Machine-learning estimates for known or invented materials (not simulated directly):

When amorphous Hf58Nb42 oxide is calculated with ML-r2SCAN+rVV10 (remark: a learned potential made the glass), the formation energy is -3.3 eV/atom. When amorphous Mg59As36Ti5 oxide is calculated with ML-r²SCAN (remark: a learned potential made the glass), the formation energy is -2.6 eV/atom. We ran ML-HSE06 + spin-orbit coupling on an InGaAs (In content 25%)/In0.6875Ga0.3125As0.5625P0.4375 heterostructure, coherently strained to (001)-oriented InP (remark: this method failed a lab check) and found that its electron barrier from the first layer into the second is 0.1 eV. When Fe4 O15 P3 V2 (P6_3mc, hexagonal) is calculated with ML-HSE06, the electronic permittivity is 3.7. We ran ML-r²SCAN on a (10-11) slab of As2 O8 Ra3 (R-3m, rhombohedral) (from the bulk band edges) and found that its ionization energy is 5.0 eV. We ran ML-DD-RSH-CAM on Te vacancy in MgCdTeSe (R3m) (remark: further charges may be stable) and found that its transition level above valence band (0/-1) is 2.1 eV. We ran ML-PBEsol on the (01-12) surface of Li2Co3Ga (R-3m) and found that its work function is 3.6 eV. When ZnSe (001) contacted by WGe2 is calculated with ML-r²SCAN, the interface energy is 1.4 J/m².